Machine-learning estimates for possibly hypothetical materials (not first-principles results).

| compound | symmetry | system | functional | remark | result |
|---|---|---|---|---|---|
| Nd2CF2 | No. 164 | C_i | ML-HSE06 | further charges may be stable; 4f levels left out | acceptor ionization energy (-/0) 1.36 eV |
| Ti2Ni3Te2S6 | No. 38 | - | ML-r2SCAN+D4 | - | formation energy per atom -0.80 eV atom⁻¹ |